Estimates, from a fitted model

Columns: ML-estimated φ [eV]; ML-estimated formation enthalpy [eV/atom]; ML-estimated room-temperature thermal conductivity [W/(m K)]; ML-estimated Debye temperature Θ_D [K]; ML-estimated highest zone-centre phonon frequency [cm⁻¹]
BaCl₆, 5.6 -1.3 0.72 162 412
Fe₅Te₈ [C2/m], 4.8 -0.17 3.23 214 253
Zn₀.₈₂Sn₁.₁₈N₂, 4.8 -0.10 20.2 432 690
CdZnSeF, 4.9 -1.3 1.64 215 334
Sn₆Cr₂S₁₀, 4.6 -0.60 1.17 246 347
AgTe₂, 5.0 -0.05 6.6 167 160
BaFe1.9Co0.1As2, 3.2 -0.62 2.22 297 271
Ce₂C, 1.9 -0.36 7.7 210 361
BaB₄, 2.8 -0.39 19.8 682 1003
Sr2Li3Er3Co4Ge7, 2.8 -0.60 5.7 299 366
ZrRh₀.₀₅₉₄N₀.₉₃₀₆, 2.9 -1.8 29.6 538 545
Cs2SI6, 4.8 -0.74 0.52 105 254
Al₆Eu, 3.8 -0.25 14.0 384 373
Bi2As2SeS7, 5.1 -0.21 0.79 191 435
La2B5, 2.4 -0.57 31.5 548 872
Rh0.8Ni0.2, 5.1 0.02 85 455 230
Pt₀.₂N₀.₈, 5.5 0.65 44.0 325 1603
TlBi0.61Sb0.39Te2 [R-3m], 4.7 -0.25 0.77 157 118
Cu₁₆Mg₆As₇, 4.5 -0.26 11.3 280 275
CeO1.57Se0.43, 3.2 -3.3 3.19 349 534
Rb₂Bi₂Te₂MoS₅, 4.3 -0.69 0.55 158 396
ZnS₃O₁₀, 6.1 -1.5 1.75 349 1378
La₀.₁₇Ca₀.₈₃B₆, 2.7 -0.44 17.8 855 1263
BeGd₃Yb₃O₁₀, 4.1 -3.7 3.46 408 743